BeZnCu3O5 (Cm) was studied in ML-r²SCAN+U, where its mh* equals 2.49 m_0.

CdMg7S7O (P-1) was studied in ML-r²SCAN and r²SCAN+rVV10, where its optical permittivity ε_opt equals 4.85.

Within ML-r2SCAN, Sc4Ca3O9 (R-3) is found to have an αV/3 at 300 K of 8.7 ppm/K.

Within ML-r²SCAN with HSE06's shift, amorphous aluminum silicon potassium oxide (Al0.51Si0.3K0.19O1.46) (remark: a learned potential made the glass; this method failed a lab check) is found to have a predicted Tauc gap energy ET of 5.87 eV.

The (110) facet of GaAg3 (Fm-3m) was studied in ML-r2SCAN, where its vacuum work function equals 4.54 eV.

RuVLiSi (F-43m) was studied in ML-r2SCAN, where its predicted Eg equals 0.35 eV.

Within ML-r²SCAN+rVV10, amorphous Se-Ge-As (30 at.% Ge and 13 at.% As, balance Se) (remark: a learned potential made the glass) is found to have a mass density ρm of 4.37 g/cc.

The (001) facet of Pt2Ir3P2 (P4/nmm) was studied in ML-r2SCAN, where its specific surface energy equals 1.30 J m⁻².

CoCaGe2O6 (C2/c) was studied in ML-r²SCAN+U, where its mh* equals 13.2 m_0.

Within ML-r2SCAN, Sn5O25As6 (P21) is found to have a formation enthalpy of -1.50 eV/atom.

MoSe2 monolayer supported on Ti2CCl2 was studied in ML-r²SCAN+rVV10 with HSE06 band edges (remark: this method failed a lab check), where its n-type barrier height equals 0.92 eV.

A neutral Pt-site vacancy in Pt4BaP12 (Im-3) (Pt-rich) was studied in ML-r2SCAN, where its energy of formation equals 2.17 eV.

Within ML-r2SCAN, CaRuGe2 (P21/m) is found to have a G-modulus of 40.5 GPa.

amorphous Ta53Ba20Co17Si10 oxide was studied in ML-r²SCAN+rVV10 (remark: a learned potential made the glass), where its E_form equals -3.01 eV/atom.

Within ML-r2SCAN, Zn2Rh2YGe (P4/mmm) is found to have a predicted Eg of 0.00 eV.

PtY4TeS2 (P2/m) was studied in ML-r2SCAN, where its formation enthalpy equals -1.82 eV/atom.

Within ML-r2SCAN, the (110) facet of hocartite (SnFeAg2S4) (from the bulk band edges) is found to have an ionization potential (IP) of 5.75 eV.

Within ML-HSE06, C23H24Cl2CaV5O2P (P1) is found to have a predicted Eg of 2.59 eV.

ordered K1.5Na1.5As (P63/mmc) was studied in ML-HSE06, where its predicted Eg equals 0.71 eV.

Within ML-r²SCAN+rVV10, amorphous germanium tungsten magnesium oxide (Ge0.65W0.28Mg0.07O2.21) (remark: a learned potential made the glass) is found to have an E_form of -1.93 eV/atom.

amorphous silicon barium germanium oxide (Si0.55Ba0.23Ge0.22O1.77) was studied in ML-r²SCAN+rVV10 (remark: a learned potential made the glass), where its Young's modulus of elasticity equals 55 GPa.

amorphous Nb43Fe42Ta15 oxide was studied in ML-r²SCAN+rVV10 (remark: a learned potential made the glass), where its Young's modulus of elasticity equals 79 GPa.

Within ML-r2SCAN, the (01-11) facet of Hf7Ge2N10 (P-3m1) is found to have a specific surface energy of 1.27 J m⁻².

Within ML-r2SCAN, amorphous Al80La15W5 oxynitride with 5% N (remark: a learned potential made the glass) is found to have a dielectric constant κ (static) of 11.6.